Rough figures, taken from calculations and perturbed at random

Compound, Symmetry, Case, Method, Remark, Result
SnO2 (tin(IV) oxide), "P42/mnm, No. 136", "interstitial indium (In_i) diffusion, rutile, +3 charge state", approximate HSE06 hybrid DFT, -, energy barrier for migration along [0 0 1] 0.43 eV
monoclinic zirconium(IV) oxide, "P21/c, No. 14", niobium atom occupying a zirconium lattice site neighboring a carbon atom occupying an oxygen lattice site, approximate HSE06 hybrid DFT, -, Eb for C_O²⁻ + Nb_Zr¹⁺ → (C_O–Nb_Zr)¹⁻ (positive = bound) 0.95 eV
HfZrO4, Pc, "La on Zr's site next to W on Hf's site, an ordered alloy", approximate HSE06 hybrid DFT, some electrons of La_Zr–W_Hf(-5) may be the host's own; La_Zr–W_Hf(-5) may not be converged; some electrons of W_Hf(-4) may be the host's own, Eb for La_Zr¹⁻ + W_Hf⁴⁻ → (La_Zr–W_Hf)⁵⁻ (positive = bound) -0.3 eV
BN (boron nitride), "F-43m, No. 216", nitrogen monovacancy neighboring a carbon atom occupying a nitrogen lattice site, approximate HSE06 hybrid DFT, C_N–v_N can rearrange into a lower defect, charge-state transition level (2+/1+) under the CBM 4.73 eV
bixbyite In2O3, Ia-3, Mg on In's site next to N on O's site, approximate HSE06 hybrid DFT, -, Eb for Mg_In¹⁻ + N_O⁰ → (Mg_In–N_O)¹⁻ (positive = bound) 0.04 eV
c-elemental silicon, -, oxygen interstitial neighboring the nitrogen interstitial, approximate HSE06 hybrid DFT, -, Eb for N_i¹⁻ + O_i⁰ → (N_i–O_i)¹⁻ (positive = bound) 1.26 eV
zincblende SiGe, -, "oxygen interstitial neighboring a phosphorus atom occupying a germanium lattice site, ordered alloy structure", approximate HSE06 hybrid DFT, -, charge-state transition level (1+/1-) referenced to the VBM 1.09 eV
wurtzite AlN, P63mc, Be on Al's site next to interstitial H, approximate HSE06 hybrid DFT, -, Eb for Be_Al¹⁻ + H_i¹⁺ → (Be_Al–H_i)⁰ (positive = bound) 1.94 eV